All values below are estimates from a machine-learned model of what the named method would give, not calculations or measurements. Some random noise has been added.

Estimated pair binding strength (energy by which the neutral pair lies below its separate neutral constituents) for Mn on the Ge sublattice in the first coordination shell of an interstitial Cu atom in SiGe (F-43m) (ML-predicted HSE06): about 1.96 eV.
In this work, the defect-pair binding energy for a single Sc interstitial immediately neighbouring the Ti interstitial in bulk hexagonal BN (remark: all defects neutral) at the ML-predicted HSE06 level is 1.8 eV.
In the case of the Au_i defect placed at the amorphous Ta0.8B0.2O2.3-on-Si3Ge(001) interface (remark: an idealized interface; a learned potential made the glass), the interface segregation energy (lowest-energy interface site minus semiconductor bulk site) from ML-predicted r2SCAN is -1.57 eV.
Modelling the HfN (rock salt)/SiGe(110) interface with a single Na interstitial (remark: an idealized interface) with ML-predicted r2SCAN, one finds that the interfacial segregation energy is about -1.39 eV.
For a single H atom replacing O paired with the Sr-on-Al substitution at nearest-neighbour distance in θ-Al2O3, the ML-predicted HSE06 neutral-pair binding energy is 1.69 eV.
The predicted neutral binding energy (referenced to the two isolated neutral defects, positive if pairing is favoured) for Ti at a site normally held by Ga in the first coordination shell of one Co atom in place of a host Ga atom in GaAs (F-43m), using ML-predicted HSE06, is 0.59 eV.
This section concerns Bi(0001)/W-ended tungsten carbide-type WC(0001) with N at a dose of 1.2e15 cm^-2 between film and substrate (remark: not checked against measurements), whose relaxed work of separation in ML-predicted r2SCAN is 0.5 J/m2.
If you need the pair dissociation energy (energy needed to split the neutral pair into isolated neutral defects) for a pair of adjacent defects in In2O3 comprising substitutional Cl on the O site and the Se_O substitutional defect, ML-predicted HSE06 gives 0.22 eV.
With ML-predicted r2SCAN+rVV10, the relaxed work of separation for a film of Rh(111) on baddeleyite-type ZrO2(-111) with 14.3 atoms/nm² of Ti at the interface (remark: this method failed a lab check: a work of adhesion's change between two substrates) is 2.9 J/m2.
Next is one Ta atom adsorbed on the sheet next to substitutional Si on the Se site in monolayer MoSe2, where ML-predicted HSE06 puts the pair binding strength (energy by which the neutral pair lies below its separate neutral constituents) at 0.4 eV.
The ML-predicted HSE06 number for the binding energy (cost of moving the two defects far apart, all species neutral) of one Ba atom in place of a host Si atom with the Na_Si substitutional defect as its nearest neighbour in SiGe, ordered as zinc blende (the real alloy is random) is 1.9 eV.
For the 1NN complex of one Pd atom in an interstitial position with a single O vacancy in LaAlO3, the defect binding energy (pair and separate parts all uncharged, positive means bound) at the ML-predicted HSE06 level of theory is 4.0 eV.
The short answer is that the ML-predicted HSE06 defect-pair binding energy (all species neutral, positive for attraction) for a complex of a single Ti interstitial and the Mo_Hf substitutional defect at nearest-neighbour separation in HfSiO4 (I41/amd) is 6.2 eV.
The interface segregation energy (referenced to the dopant inside the semiconductor, negative if the best interface site attracts it) obtained with ML-predicted r2SCAN for the Sb_Si substitutional defect at the boundary between Si(001) and a film of HfIr3 (remark: an idealized interface) is about -1.2 eV.
Within ML-predicted r2SCAN, the bulk-to-interface segregation energy for an extra Zn atom between lattice sites at an interface site in the TiB2/Si(111) stack (remark: an idealized interface) comes to -1.17 eV.
The predicted impurity-modified work of separation for Al3Sc(111) deposited over B at 4.5 atoms per nm² on TiSi2(111) (C54 structure) (remark: this method has passed no lab check, and failed one on pairs that react), using ML-predicted r2SCAN+rVV10, is about 2.6 J/m2.
Based on ML-predicted HSE06, the binding energy (energy released when two neutral defects form a neutral pair) for a substitutional Te atom next to Mn substituting for Ge in germanium is estimated at 2.1 eV.
